Machine-learning estimates, not calculations

Q: What does surrogate r²SCAN+rVV10 give for I4/mmm Pt2Si(112) on Pm-3m PbTiO3(110) (remark: this method failed a lab check: work of separation)?
A: The work of separation is 1.54 J/m².

Q: What does surrogate r²SCAN+rVV10 give for Ba(110) on NaF(110) (rock salt structure) (remark: this method failed a lab check: a work of adhesion's change between two substrates)?
A: The work of separation is 0.54 J/m².